formula & space group & system & theory & remark & result \\
\hline
rhombohedral ordered TlIn0.5Al0.5F3 & R-3, No. 148 & - & ML-DFT (r2SCAN) & - & mean electron mass 0.59 m_e \\
V3Si deposited on AlAs(110) & - & - & ML-DFT (r2SCAN) & - & interface energy 1.22 J/m² \\
bcc Cr & - & dilute Pt impurity & ML-DFT (r2SCAN) & - & heat of solution from its element -0.20 eV \\
triclinic Ti12H32Rh2Br8N2O6 & P-1, No. 2 & - & ML-r²SCAN+rVV10 & - & hole mass 11.8 m_e \\
monoclinic Zn4B2O7 & C2, No. 5 & Sn_B defect & ML-hybrid DFT (HSE06) & further charges may be stable & transition level above valence band (+1/0) 2.90 eV \\
tetragonal Cs2UIF5 & I4mm, No. 107 & - & ML-r²SCAN+U & - & mean electron mass 35 m_e \\
orthorhombic La2IrAgGe4 & Amm2, No. 38 & (110) facet & ML-r²SCAN+rVV10 & - & work function 3.54 eV \\
LaYHf2O6 & Pmc21 & - & ML-r²SCAN+U & without LO-TO splitting & top optical phonon 665 cm-1 \\